Estimates, from a fitted model

Columns: ML-estimated lattice constant c [Å]; ML-estimated polycrystalline bulk modulus [GPa]; ML-estimated volume per atom [Å³]; ML-estimated Debye θ [K]; ML-estimated formation enthalpy [eV/atom]
K4Fe6Te3Se24 (R-3c) 11.69 19.9 26.9 170 -0.44
Al67Cu18.7W14.3 intermetallic (I4/mmm) 11.95 123 15.18 490 -0.20
ScRhNb intermetallic (P6_3/mcm) 6.68 158 17.61 270 -0.57
Mg2P6Pb7 (P-42_1m) 8.45 39.7 26.3 190 -0.24
LuMn2Cu10 intermetallic (I4/mmm) 6.90 121 13.43 310 -0.06
GdMn2IO4 (P4/mmm) 9.69 87 15.46 290 -2.32
VGaO4 (P42/mnm) 4.912 149 10.81 570 -2.29
Sm2InSb2 (P4/mbm) 6.22 57 28.7 200 -0.99
Br4PbSe3 (I4/mcm) 12.35 17.4 31.3 130 -0.43
potassium yttrium selenide KYSe2 (R-3m) 23.07 39.5 28.6 260 -2.02
Ag2H24I4N6Si6Zn (P63) 10.00 13.4 15.16 200 -0.30
NaMn2InO6 (R-3) 14.99 135 10.93 500 -1.92
Gd0.08Ce0.92Ni3 intermetallic (P6_3/mmc) 16.61 128 14.71 280 -0.36
Cs3Cr2F0.02Cl8.98 (P6_3/mmc) 12.98 13.6 28.9 170 -1.87
CeSb2Pd (P4/nmm) 10.24 77 24.5 230 -0.94
titanium gallium germanide Ti5Ga1.97Ge1.03 (P6_3/mcm) 4.748 122 16.47 430 -0.54